Learned estimates of DFT results for known or invented materials (not first-principles results)

formula; functional; remark; threshold voltage shift [V]
a-SiO2/a-HfO2 interface with In–Th oxide interlayer (cation ratio 50:50); ML-r²SCAN; "a learned potential made the glass; this method failed a lab check; the HfO2 is largely crystalline"; -0.214
a-SiO2/a-HfO2 interface with Mo–Sn oxide interlayer (cation ratio 75:25); ML-r²SCAN; "a learned potential made the glass; this method failed a lab check; the HfO2 is largely crystalline"; -0.230
a-SiO2/a-HfO2 interface with Th–Ti oxide interlayer (cation ratio 75:25); ML-r²SCAN; "a learned potential made the glass; this method failed a lab check; the HfO2 is largely crystalline"; -0.299
amorphous SiO2/HfO2 with an oxide layer of 75% C and 25% Ca; ML-r²SCAN; "a learned potential made the glass; this method failed a lab check; the HfO2 is largely crystalline"; -0.742
a-SiO2/a-HfO2 interface with Nb–Po oxide interlayer (cation ratio 50:50); ML-r²SCAN; "a learned potential made the glass; this method failed a lab check; the HfO2 is largely crystalline"; -0.784
amorphous SiO2/HfO2 with an oxide layer of 75% Na and 25% U; ML-r²SCAN; "a learned potential made the glass; this method failed a lab check; the HfO2 is largely crystalline"; -1.168
SiO2/HfO2 (amorphous, oxide dipole layer with Dy/Gd = 50/50, Dy + Gd dose: 3.6×10¹⁴ atoms/cm²); ML-r²SCAN; "a learned potential made the glass; this method failed a lab check; the HfO2 is largely crystalline"; -0.416
a-SiO2/a-HfO2 interface with Mo–Ga oxide interlayer (cation ratio 50:50); ML-r²SCAN; "a learned potential made the glass; this method failed a lab check; the HfO2 is largely crystalline"; -0.017